Machine-learning estimates, not calculations

[estimated hybrid DFT (HSE06)] 4H-silicon carbide, Cr in an interstitial position next to a Ba dopant on a Si site (Cr_i–Ba_Si): binding energy E_b (positive = bound) for Ba_Si^× + Cr_i^• ⇌ (Ba_Si-Cr_i)^• = 1.89 eV
[estimated hybrid DFT (HSE06)] wurtzite AlN (space group P63mc), Zn on Al's site next to interstitial Li: binding energy E_b (positive = bound) for Fermi energy at mid-gap = 0.91 eV
[surrogate hybrid DFT (HSE06)] corundum (aluminum oxide), Na in an interstitial position next to a Li dopant on an Al site (Na_i–Li_Al): binding energy E_b (positive = bound) for neutral defects = 7.92 eV
[ML-predicted hybrid DFT (HSE06)] monoclinic gallium(III) oxide, La dopant on a Ga site next to a C dopant on an O site (LaGa–CO): binding energy E_b (positive = bound) for Fermi level at the host's own trapped hole's level = -0.65 eV
[ML-hybrid DFT (HSE06)] c-silicon, Cr in an interstitial position next to a substitutional Ag impurity (Cr_i–Ag_Si): binding energy E_b (positive = bound) for Ag_Si′′ + Cr_i^• ⇌ (Ag_Si-Cr_i)′ = 1.64 eV